ML estimates for materials that may not exist (not calculations):

Within ML-r²SCAN, neutral V_O in calcium tantalum oxide Ca2Ta2O7 (Fd-3m) (O-rich) is found to have a Δμ_tot of 0.0 Bohr magnetons.
Cr_Zn in zinc beryllium telluride ZnBe3Te4 (P-43m) was studied in ML-HSE06 (remark: further charges may be stable), where its Ec − ε(0/1−) equals 1.3 eV.
Within ML-r2SCAN+rVV10 shifted to the HSE06 gap, Ba6P3ClF2 (P-3m1) is found to have an estimated blueshift of the absorption onset from the bandgap of 0.05 eV.
Zr2SiN (R-3m) was studied in ML-r²SCAN, where its daylight transmittance of a 10 nm film equals 24 %.
TbNi2Si3 (I4/mmm) was studied in ML-r²SCAN, where its stiffness matrix element C13 equals 99 GPa.
A neutral Ti vacancy in Ti8O5 (R-3m) (Ti-rich) was studied in ML-r²SCAN, where its Δμ_tot equals 0.0 Bohr magnetons.
La8As3GeS4 (R-3m) was studied in ML-r2SCAN+rVV10, where its ε2 at 2 eV excluding the intraband (Drude) term equals 4.2.
the La-Mg-Ta-Nb compound LaMg2Ta3Nb5 (P6/mmm) was studied in ML-r²SCAN, where its stiffness matrix element C11 equals 173 GPa.